Surrogate-model predictions

Compound	Space group	Case	Method	Remark	Result
alpha-aluminium oxide	-	complex formed by a beryllium dopant on an aluminum site and an interstitial iron atom	surrogate DFT-HSE06	shallow levels aren't counted	(-/0) CTL above the VBM 5.61 eV
4H-SiC	P63mc	Si on C's site next to interstitial Ni	ML-DFT-HSE06	shallow levels aren't counted	(0/+) CTL above the VBM 1.27 eV
zincite (zinc monoxide)	-	complex formed by a tantalum dopant on a zinc site and a tantalum dopant on a zinc site	ML-predicted DFT-HSE06	shallow levels aren't counted	(4+/5+) CTL above the VBM 0.93 eV
monoclinic HfO2	P21/c	B on Hf's site next to Ba on Hf's site	estimated DFT-HSE06	shallow levels aren't counted	(3-/-) CTL above the VBM 2.29 eV
alpha-quartz silicon(IV) oxide	P3$_{2}$21	complex formed by a tin dopant on a silicon site and an interstitial chromium atom	ML-predicted DFT-HSE06	shallow levels aren't counted	(2-/-) CTL above the VBM 7.48 eV
diamond cubic elemental silicon	Fd$\bar{3}$m	complex formed by substitutional lanthanum and an interstitial nickel atom	ML-predicted DFT-HSE06	shallow levels aren't counted	(0/+) CTL above the VBM 0.62 eV
wurtzite beryllium monoxide	-	complex formed by a boron dopant on a beryllium site and a carbon dopant on an oxygen site	surrogate DFT-HSE06	shallow levels aren't counted	(0/+) CTL above the VBM 3.02 eV